Estimates for ideal, clean interfaces

ML-estimated r²SCAN+rVV10 gives In (110) deposited on tetragonal YSi₂ (103) a work of separation per unit area of 1.08 J/m².
ML-estimated r²SCAN+rVV10 predicts that Li₂PdO₂ (001) deposited on InS (101) has a work of separation per unit area of 0.55 J/m².
ML-estimated r²SCAN+rVV10 gives RuB₂ (110) deposited on ScPd₃ (100) a work of separation per unit area of 3.8 J/m².
ML-estimated r²SCAN+rVV10 gives Hf₃Al₃C₅ (0001) deposited on V₂AlC (101̄0) a work of separation per unit area of 1.81 J/m².
ML-estimated r²SCAN+rVV10 predicts that Fm-3m Cu(100) on P4/nmm BiOBr(001) (remark: this method failed a lab check: work of separation) has a work of separation per unit area of 0.49 J/m².
ML-estimated r²SCAN+rVV10 predicts that Hf (0001) bonded to CoSi₂ (110) (fluorite type) (remark: this method has passed no lab check, and failed one on pairs that react) has an interface separation energy of 4.47 J/m².
ML-estimated r²SCAN+rVV10 gives Pa (101) deposited on SrAg₅ (0001) a work of separation per unit area of 2.61 J/m².
ML-estimated r²SCAN+rVV10 predicts that Nb₅Se₄ (110) deposited on Na₂Te (110) (remark: this method failed a lab check: work of separation) has a work of separation per unit area of 0.67 J/m².
ML-estimated r²SCAN+rVV10 predicts that SrPd₂ (111) deposited on Ta₂N (101̄0) has a work of separation per unit area of 2.58 J/m².
ML-estimated r²SCAN+rVV10 gives P63/m Nb3Se4(10-10) on P6/mmm NbAu2(10-11) a work of separation per unit area of 1.82 J/m².
ML-estimated r²SCAN+rVV10 gives NiB (110) deposited on TiN (100) a work of separation per unit area of 2.33 J/m².
ML-estimated r²SCAN+rVV10 gives Pd₅B₂ (100) deposited on SrTl (110) a work of separation per unit area of 2.35 J/m².